According to ML-HSE06, CoV(AgO4)2 (space group P21/m) has an estimated band gap of 1.02 eV.
At the ML-HSE06 level, Ba2ZnAsSb (space group C2/m) shows an estimated band gap of 0.69 eV.
At the ML-HSE06 level, Be2AsCl (space group I-42d) shows an estimated band gap of 2.97 eV.
At the ML-HSE06 level, Ca5NiPdO8 (space group Immm) shows an estimated band gap of 2.08 eV.
According to ML-HSE06, Re2Te6Ir2Pd5 (space group Pm) has an estimated band gap of 0.00 eV.
According to ML-HSE06, ZrAs12O20 (space group I23) has an estimated band gap of 4.02 eV.
At the ML-HSE06 level, C7H7ClN2S (space group P-1) shows an estimated band gap of 3.73 eV.
According to ML-HSE06, ScIrSeS2 (space group Pnma) has an estimated band gap of 1.70 eV.
According to ML-HSE06, Mn3PbNb8O24 (space group P2) has an estimated band gap of 2.49 eV.
At the ML-HSE06 level, Y2Si4Ni14Sn (space group P4) shows an estimated band gap of 0.00 eV.
According to ML-HSE06, MgNb4Y8 (space group C2/m) has an estimated band gap of 0.00 eV.
According to ML-HSE06, La3Fe2Ag2Se5O17 (space group P42/nnm) has an estimated band gap of 2.90 eV.